* Cs4SnO4 (R-3): ML-r²SCAN formation energy with spin-orbit coupling -1.63 eV/atom
* La9Mg3Mn6Ga27Rh2 (P31m): ML-r²SCAN width of hyperbolic range 0.000 eV